Cu1 Ga1 Mo1 O5 [Pbca, orthorhombic] / ML-PBEsol+U / electronic dielectric constant 6.32
Hf1 Mn1 O4 [I4₁/amd, tetragonal] / ML-hybrid DFT (HSE06) / electronic dielectric constant 5.82
Ag2 S3 Th1 [C2/m, monoclinic] / ML-DFT (r2SCAN) / r2SCAN electronic dielectric constant 6.79
Br1 H6 N2 Tl1 [C2/c, monoclinic] / ML-r²SCAN and r²SCAN+rVV10 / electronic dielectric constant 3.30
Al1 Na3 S3 [P2₁/c, monoclinic] / ML-DFT (r2SCAN) / electronic dielectric constant 3.45
Ga3 In1 Mo1 O25 V7 [P2₁/m, monoclinic] / ML-r²SCAN+U and HSE06 / electronic dielectric constant 4.61
In1 K3 O7 Si2 [P6̄, hexagonal] / ML-hybrid DFT (HSE06) / electronic dielectric constant 2.64
HfTiSnO6 [Pna21] / ML-DFT (r2SCAN) / electronic dielectric constant 4.90
Pt1 S4 Y2 [Fd3̄m, cubic] / ML-r²SCAN and PBEsol+U / electronic dielectric constant 10.7
Ga1 O1 Sb1 Sr1 [P6₃mc, hexagonal] / ML-hybrid DFT (HSE06) / electronic dielectric constant 7.66
La2Zr2O5Te2 [I4/mmm] / ML-r²SCAN and HSE06 / electronic dielectric constant 5.66
Cu2 Ge1 O5 [Pnma, orthorhombic] / ML-r²SCAN+U / electronic dielectric constant 6.75
In3 Mg2 S8 Ti1 [R3̄m, rhombohedral] / ML-r²SCAN and r²SCAN+rVV10 / electronic dielectric constant 6.20
Cl23 In1 Sn7 Tl7 [Cc, monoclinic] / ML-r²SCAN and r²SCAN+rVV10 / electronic dielectric constant 4.32
Ba3 O12 Ra3 W2 [P1, triclinic] / ML-r²SCAN+U / electronic dielectric constant 4.13
Cs1 Li12 Na3 O16 Zr4 [I4/m, tetragonal] / ML-hybrid DFT (HSE06) / electronic dielectric constant 3.24
Bi2 C1 Cl2 [P3̄m1, trigonal] / ML-r²SCAN and HSE06 / electronic dielectric constant 7.65
Mo3 O12 Rh2 [R3̄, rhombohedral] / ML-hybrid DFT (HSE06) / electronic dielectric constant 4.39
Ag2 Ge1 Mg1 S2 Se2 [C2, monoclinic] / ML-r²SCAN and r²SCAN+rVV10 / electronic dielectric constant 6.46
RbGdS4 [P4/nbm] / ML-r²SCAN+rVV10 and PBEsol / electronic dielectric constant 6.25
C₄H₄N₆S₄Zn [P2₁2₁2₁, orthorhombic] / ML-hybrid DFT (HSE06) / electronic dielectric constant 3.18
Zn2Sn3Te3Se2 [Pbcn] / ML-hybrid DFT (HSE06) / electronic dielectric constant 12.0
Cl4 Fr2 Mn1 [I4/mmm, tetragonal] / ML-HSE06, on the structure from r²SCAN+U+rVV10 / ε∞ (HSE06) 2.86
Cr1 O7 Sb1 Y2 [Pmc2₁, orthorhombic] / ML-r²SCAN+U and HSE06 / electronic dielectric constant 4.11